# Estimates from a network trained on simulations for materials that may not exist (not first-principles results)

With ML-HSE06, we obtain for the point defect H_{i} in Ba2Ge in Pnma (remark: further charges may be stable) a transition level above valence band (+1/0) of 0.28 eV.

Calculations on interstitial H in NaBaP in P-62m with ML-r²SCAN with HSE06 band edges (remark: further charges may be stable) yield a transition level above valence band (+1/0) of 0.99 eV.

Calculations on W on Ta's site in Ca2AlTaO6 in P21/c with ML-DD-RSH-CAM (remark: further charges may be stable) yield a transition level above valence band (+1/0) of 4.50 eV.

With ML-HSE06, we obtain for the point defect N_{i} in ordered In0.125Ga0.875N in F-43m (remark: further charges may be stable) a transition level above valence band (+1/0) of 1.85 eV.

Calculations on the point defect Va_{Bi} in Na3Be8AgBi4Te16 in I-42m with ML-HSE06 (remark: further charges may be stable) yield a transition level above valence band (+1/0) of 0.19 eV.

Calculations on the point defect Sr_{Ag} in Ag10Si4O13 in P-1 with ML-HSE06 (remark: further charges may be stable) yield a transition level above valence band (+1/0) of 1.60 eV.

Calculations on the point defect Ni_{Mg} in Mg2ZnSe2S in Cmc21 with ML-HSE06 (remark: further charges may be stable) yield a transition level above valence band (+1/0) of 0.21 eV.

Calculations on the point defect N_{Bi} in half-Heusler ZrCoBi with ML-r²SCAN with HSE06 band edges (remark: further charges may be stable) yield a transition level above valence band (+1/0) of 0.45 eV.

With ML-r²SCAN+rVV10 with HSE06 band edges, we obtain for the point defect O_{P} in Ca6Bi2AsP in P21/c (remark: further charges may be stable) a transition level above valence band (+1/0) of 1.33 eV.

With ML-r²SCAN+rVV10 with HSE06 band edges, we obtain for the point defect Cl_{O} in TaOI2 in C2/m (remark: further charges may be stable) a transition level above valence band (+1/0) of 1.41 eV.

Calculations on the point defect Zr_{Bi} in YBiSeS2 in P21/m with ML-r²SCAN+rVV10 with HSE06 band edges (remark: further charges may be stable) yield a transition level above valence band (+1/0) of 1.78 eV.

Calculations on the point defect B_{Te} in LiBTe2 in I-42d with ML-HSE06 (remark: further charges may be stable) yield a transition level above valence band (+1/0) of 0.49 eV.

Calculations on Eu on Cd's site in Cd4Se3S in Pmn21 with ML-r²SCAN+rVV10 with HSE06 band edges (remark: further charges may be stable) yield a transition level above valence band (+1/0) of 0.57 eV.

Calculations on the point defect Sn_{i} in ZnAl3SnAs5 in C222 with ML-HSE06 (remark: further charges may be stable) yield a transition level above valence band (+1/0) of 1.21 eV.

With ML-HSE06, we obtain for the point defect F_{O} in magnesium dimolybdate in P21 (remark: further charges may be stable) a transition level above valence band (+1/0) of 3.66 eV.

With ML-r²SCAN+rVV10 with HSE06 band edges, we obtain for the point defect Mg_{Cu} in CuGaTeSe in Cc (remark: further charges may be stable) a transition level above valence band (+1/0) of 1.34 eV.